A fitted model's guesses for possibly hypothetical materials:

- Ho2Cu2Zn in I4/mmm: ML-r²SCAN absorption of a small sphere in water (700 to 1350 nm) 5.31 μm²/μm³